Surrogate-model predictions

formula & space group & system & theory & remark & result \\
\hline
monoclinic HfO2 & P21/c & interstitial H next to interstitial Ni & ML-HSE06 & shallow levels aren't counted & transition level for +1/-1 relative to the VBM 3.99 eV \\
alpha-Al2O3 & R-3c & Sn on Al's site next to interstitial O & estimated HSE06 & shallow levels aren't counted & +2/+1 thermodynamic level (from VBM) 0.89 eV \\